Machine-learning estimates, not calculations

Q: What does surrogate r2SCAN+rVV10 give for cubic ZrW2(100) with a cubic HfMo2(100) overlayer?
A: The work of separation is 7.16 J m-2.

Q: What does surrogate r2SCAN+rVV10 give for cubic AlSb(111)B with a rhombohedral Bi3Se4(0001) overlayer (remark: this method failed a lab check: work of separation)?
A: The work of separation is 0.3 J m-2.

Task: estimate the surrogate r2SCAN+rVV10 result for Pm-3n V3Ge(111) on I4/mmm HfH2(101).
Answer: work of separation 3.18 J m-2

Task: estimate the surrogate r2SCAN+rVV10 result for hexagonal Ta2AlC(0001) with a hexagonal Ti2GaN(0001) overlayer.
Answer: work of separation 5.97 J m-2

Task: estimate the surrogate r2SCAN+rVV10 result for tetragonal BiOI(001) with a rhombohedral Ba2NF(10-14) overlayer.
Answer: work of separation 0.51 J m-2

Task: estimate the surrogate r2SCAN+rVV10 result for orthorhombic YCrO3(100) with a rhombohedral RbIO3(11-20) overlayer.
Answer: work of separation 1.03 J m-2

Task: estimate the surrogate r2SCAN+rVV10 result for P6/mmm TaB2(10-11) on P63/mmc Zr(10-11).
Answer: work of separation 4.18 J m-2

Task: estimate the surrogate r2SCAN+rVV10 result for monoclinic Ir4Si5(10-1) with a hexagonal Ti5Si3(0001) overlayer.
Answer: work of separation 3.59 J m-2

Task: estimate the surrogate r2SCAN+rVV10 result for cubic LiZn(111) with a hexagonal MgB2(0001) overlayer.
Answer: work of separation 3 J m-2

Q: What does surrogate r2SCAN+rVV10 give for hexagonal Nb3Se4(11-20) with a cubic Co2MnSi(111) overlayer?
A: The work of separation is 2.01 J m-2.

Q: What does surrogate r2SCAN+rVV10 give for trigonal Mg3Sb2(10-11) with a hexagonal Zn(0001) overlayer (remark: this method failed a lab check: work of separation)?
A: The work of separation is 0.67 J m-2.

Task: estimate the surrogate r2SCAN+rVV10 result for cubic TiW(100) [bcc (100)] with a cubic ScSe(100) overlayer.
Answer: work of separation 1.94 J m-2

Q: What does surrogate r2SCAN+rVV10 give for Pm-3m MgAu(110) on Pmmn RuB2(110)?
A: The work of separation is 2.74 J m-2.

Q: What does surrogate r2SCAN+rVV10 give for tetragonal OsAl2(110) with a cubic PtSn2(111) overlayer (remark: this method failed a lab check: work of separation)?
A: The work of separation is 2.21 J m-2.

Task: estimate the surrogate r2SCAN+rVV10 result for C2/m BaBiO3(001) on R-3m B6As(01-12).
Answer: work of separation 2.14 J m-2

Task: estimate the surrogate r2SCAN+rVV10 result for trigonal CaI2(0001) with a cubic Ni3Si(110) overlayer (remark: this method failed a lab check: work of separation).
Answer: work of separation 0.63 J m-2

Q: What does surrogate r2SCAN+rVV10 give for Cmcm TaB(001) on P63/mmc PtSb(10-10)?
A: The work of separation is 2.62 J m-2.

Task: estimate the surrogate r2SCAN+rVV10 result for rhombohedral Ni3Se2(10-11) with a tetragonal Pt2Si(112) overlayer.
Answer: work of separation 1.55 J m-2

Q: What does surrogate r2SCAN+rVV10 give for orthorhombic Ru5Si3(010) with a hexagonal Tc(10-10) overlayer?
A: The work of separation is 4.68 J m-2.

Q: What does surrogate r2SCAN+rVV10 give for cubic MgTe2(110) with a tetragonal Y2BiO2(101) overlayer (remark: this method failed a lab check: work of separation)?
A: The work of separation is 1.66 J m-2.

Task: estimate the surrogate r2SCAN+rVV10 result for P4/mbm Nb3Si2(100) on P6/mmm YCu5(10-10).
Answer: work of separation 3.25 J m-2

Task: estimate the surrogate r2SCAN+rVV10 result for Li(110) on CoSi2(111) (fluorite structure) (remark: this method has passed no lab check, and failed one on pairs that react).
Answer: work of separation 2.48 J m-2

Task: estimate the surrogate r2SCAN+rVV10 result for tetragonal CaMoO4(101) with a cubic Ta(100) overlayer (remark: this method failed a lab check: work of separation).
Answer: work of separation 2.25 J m-2

Task: estimate the surrogate r2SCAN+rVV10 result for orthorhombic Ir3Si4(100) with a hexagonal YSi2(11-20) overlayer.
Answer: work of separation 2.46 J m-2